Surrogate-model predictions (not calculations):

amorphous Mo64B26Al8Ba2 oxide was studied in ML-r2SCAN with HSE06's shift (remark: a learned potential made the glass; this method failed a lab check), where its predicted optical band gap (Tauc) equals 4.07 eV. glassy Lu59Se32Ti9 was studied in ML-r2SCAN with HSE06's shift (remark: a learned potential made the glass; this method failed a lab check), where its predicted optical band gap (Tauc) equals 2.52 eV.